ML estimates for real and hypothetical materials (not first-principles results).

ML-r2SCAN+rVV10 run on monoclinic C2H2N6 in P21/c, #14 finished: elastic shear modulus = 9.1 GPa
ML-r2SCAN+rVV10 run on Sr8Bi8As2PdRh4 in I4mm finished: elastic shear modulus = 24.3 GPa